Machine-learning estimates, not calculations

NiSi2 (Fm-3m), substitutional Pt on the Si sublattice diffusing with a Si vacancy, fluorite-type by ML-r2SCAN → migration barrier 2.04 eV
Sc2O3 (Ia-3), Br migration by the interstitial mechanism, bixbyite, charge -1 by ML-estimated r2SCAN → long-range migration barrier 1.68 eV
HfO2, P_int in the -3 charge state, polar orthorhombic by surrogate r2SCAN → migration barrier 1.3 eV
ZrSiO4 (I41/amd), migration of interstitial Ta, zircon-type, charge +5 by estimated HSE06 → diffusion barrier 1.17 eV
rutile SnO2, +5 state of W atom at an interstitial site by ML-r2SCAN → kinetic barrier to long-range diffusion 1.44 eV
InGaAs2 (P-4m2), W atom at an interstitial site, q = +2, ordered zinc-blende by ML-estimated r2SCAN → kinetic barrier to long-range diffusion 1.01 eV
rhombohedral LiTaO3, interstitial Cd, q = 0 by ML-estimated r2SCAN → migration barrier 0.95 eV
YF3 (Pnma), Ga migration by the interstitial mechanism, orthorhombic, charge +3 by ML-predicted r2SCAN → migration enthalpy 1.63 eV
HfSiO4, Mn interstitial in the +3 charge state, zircon-type by surrogate r2SCAN → migration barrier 0.65 eV
AlN (P63mc), interstitial Fe atoms in the +3 charge state, wurtzite by ML-predicted r2SCAN → migration barrier 2.13 eV
SiC (F-43m), Cd migration by the vacancy mechanism, 3C, on Si's site, paired with a vacancy of Si, charge 0 by ML-predicted r2SCAN → diffusion barrier 5.06 eV
ZnSe (F-43m), Pt interstitial, q = +2, zinc-blende by ML-estimated r2SCAN → migration energy 0.75 eV
cuprite Cu2O, B(i) carrying total charge +3 by ML-HSE06 → migration barrier 0.96 eV
CdTe, P on interstitial sites carrying total charge +5, zinc-blende by estimated r2SCAN → migration barrier 1.78 eV
tetragonal ZrO2, diffusing Nb interstitials with charge +3 by surrogate HSE06 → kinetic barrier to long-range diffusion 2.08 eV
MgO (Fm-3m), interstitial Na in charge state +1, rock-salt by ML-r2SCAN → diffusion barrier 1.18 eV